Task: estimate the ML-r2SCAN result for Au3In4RhSr2 (P-4m2, tetragonal).
Answer: K/μ 4.64

Q: What does ML-r2SCAN give for B2CuGaY (I-4m2, tetragonal)?
A: The K/μ is 1.35.

Task: estimate the ML-r2SCAN+U result for Sr6AlCr(BO3)6 (R-3).
Answer: K/μ 1.76

Q: What does ML-r2SCAN give for Ca3O13V4 (C2/c, monoclinic)?
A: The K/μ is 2.62.

Q: What does ML-r2SCAN give for NdO9SmTi3 (C2/c, monoclinic)?
A: The K/μ is 2.06.

Task: estimate the ML-r2SCAN result for CuRu4Sc5 (P4/mmm, tetragonal).
Answer: K/μ 2.39

Task: estimate the ML-r2SCAN result for Ba4Ga2O (P21/m, monoclinic).
Answer: K/μ 2.38

Q: What does ML-r2SCAN+U give for GeO6PtTe (Pnma, orthorhombic)?
A: The K/μ is 1.97.

Q: What does ML-r2SCAN give for Pt4Sb3Sr2Ta (Pnna, orthorhombic)?
A: The K/μ is 3.45.

Q: What does ML-r2SCAN give for AgMg5Sc4 (P4/mmm, tetragonal)?
A: The K/μ is 1.86.

Task: estimate the ML-r2SCAN result for Y3Ir2Sn4 (C2/m).
Answer: K/μ 2.32

Task: estimate the ML-r2SCAN+rVV10 result for CrIrSi4 (C2/m, monoclinic).
Answer: K/μ 1.49

Task: estimate the ML-r2SCAN result for AgF5Pd (P-1, triclinic).
Answer: K/μ 2.39

Task: estimate the ML-r2SCAN result for Al3CoY2 (P63/mmc, hexagonal).
Answer: K/μ 1.34

Task: estimate the ML-r2SCAN result for Al6CuGe4Sr2 (R-3m, rhombohedral).
Answer: K/μ 1.54

Task: estimate the ML-r2SCAN+rVV10 result for BaBi2Ca2 (P-3m1, trigonal).
Answer: K/μ 1.75